Machine-learning estimates, not calculations

According to ML-estimated r2SCAN+rVV10, the BaSnF6(11-20)/Fe2O3(0001) interface has a work of separation of 0.49 J/m2.

According to ML-estimated r2SCAN+rVV10, the V3Sn(100)/ZnTiO3(10-14) interface (remark: this method failed a lab check: work of separation) has a work of separation of 2.04 J/m2.

According to ML-estimated r2SCAN+rVV10, P63/mmc TiSe(10-10) on Fd-3m Si(111) (remark: this method failed a lab check: work of separation) has a work of separation of 1.55 J/m2.

According to ML-estimated r2SCAN+rVV10, the Co2MnGa(100)/LaCuO3(01-12) interface has a work of separation of 5.26 J/m2.

At the ML-estimated r2SCAN+rVV10 level, Im-3m Li(111) on Cmcm NiB(110) shows a work of separation of 2.98 J/m2.

At the ML-estimated r2SCAN+rVV10 level, Pm-3m NdCd(111) on Fm-3m Li3Sb(111) (remark: this method failed a lab check: work of separation) shows a work of separation of 1.2 J/m2.

According to ML-estimated r2SCAN+rVV10, Rh(111) deposited on Ti-ended CaTiO3(010) (orthorhombic perovskite type) (remark: this method failed a lab check: a work of adhesion's change between two substrates) has a work of separation of 1.6 J/m2.

At the ML-estimated r2SCAN+rVV10 level, P-3m1 TiSe2(0001) on Pmmn Ag3Sn(001) shows a work of separation of 0.69 J/m2.

According to ML-estimated r2SCAN+rVV10, the BaNiO3(10-10)/NiF2(110) interface has a work of separation of 0.47 J/m2.

At the ML-estimated r2SCAN+rVV10 level, the FeNi3(100)/Cd(0001) interface shows a work of separation of 2.67 J/m2.

According to ML-estimated r2SCAN+rVV10, the CuAl(10-1)/BaMoO3(100) interface has a work of separation of 1.92 J/m2.

According to ML-estimated r2SCAN+rVV10, the CuAu(110)/Pd(111) interface has a work of separation of 3.33 J/m2.

At the ML-estimated r2SCAN+rVV10 level, the Ag2BaGeS4(110)/AlF3(0001) interface shows a work of separation of 0.76 J/m2.

According to ML-estimated r2SCAN+rVV10, Im-3m Nb(110) on Pm-3m MgPd(110) has a work of separation of 2.94 J/m2.

At the ML-estimated r2SCAN+rVV10 level, the YPd3(100)/cubic PbTiO3(110) interface (remark: this method failed a lab check: work of separation) shows a work of separation of 2.12 J/m2.

According to ML-estimated r2SCAN+rVV10, the Ac(111)/PrBr3(10-10) interface (remark: this method failed a lab check: work of separation) has a work of separation of 0.64 J/m2.

At the ML-estimated r2SCAN+rVV10 level, Fm-3m LaS(100) on Imm2 SrSi6N8(100) (remark: this method failed a lab check: work of separation) shows a work of separation of 1.79 J/m2.

According to ML-estimated r2SCAN+rVV10, the Pt2B(0001)/GaSb(110) interface (remark: this method failed a lab check: work of separation) has a work of separation of 2.07 J/m2.

According to ML-estimated r2SCAN+rVV10, I4/mcm Ni2B(101) on P63/mmc Tm(0001) has a work of separation of 4.45 J/m2.

According to ML-estimated r2SCAN+rVV10, P-3m1 Ta2C(01-11) on Fm-3m LiCl(100) (remark: this method failed a lab check: work of separation) has a work of separation of 0.42 J/m2.

At the ML-estimated r2SCAN+rVV10 level, the Pd3Sn(111)/Na2O(110) interface (remark: this method failed a lab check: work of separation) shows a work of separation of 1.06 J/m2.

At the ML-estimated r2SCAN+rVV10 level, Pm-3m CoGa(111) on P63/mmc Zr2N2S(0001) (remark: this method failed a lab check: work of separation) shows a work of separation of 2.37 J/m2.

According to ML-estimated r2SCAN+rVV10, P63/mmc NiAs(10-11) on P6/mmm MgB2(10-11) has a work of separation of 2.42 J/m2.

According to ML-estimated r2SCAN+rVV10, the BAs(111)B/Li2O(111) interface has a work of separation of 1.84 J/m2.

According to ML-estimated r2SCAN+rVV10, the Mo2B(001)/ZnSnP2(100) interface (remark: this method failed a lab check: work of separation) has a work of separation of 3.29 J/m2.

According to ML-estimated r2SCAN+rVV10, the Ba3MgNb2O9(0001)/Sr3V2O8(0001) interface has a work of separation of 1.99 J/m2.

According to ML-estimated r2SCAN+rVV10, Tl(0001) deposited on V-ended SrVO3(001) (cubic perovskite type) (remark: this method has passed no lab check, and failed one on pairs that react) has a work of separation of 0.7 J/m2.

At the ML-estimated r2SCAN+rVV10 level, the Ta3Al2C(100)/Rb2SnCl6(100) interface (remark: this method failed a lab check: work of separation) shows a work of separation of 0.78 J/m2.

According to ML-estimated r2SCAN+rVV10, the Co2AlSi2(0001)/Bi2Te2Se(0001) interface (remark: this method failed a lab check: work of separation) has a work of separation of 0.4 J/m2.

According to ML-estimated r2SCAN+rVV10, the Hf3Ge(110)/Ta2C(0001) interface has a work of separation of 5 J/m2.

According to ML-estimated r2SCAN+rVV10, the HfN(100)/Mg3Sb2(0001) interface (remark: this method failed a lab check: work of separation) has a work of separation of 1.3 J/m2.

At the ML-estimated r2SCAN+rVV10 level, Pnma TiSi(210) on Pnma BaBr2(100) (remark: this method failed a lab check: work of separation) shows a work of separation of 0.6 J/m2.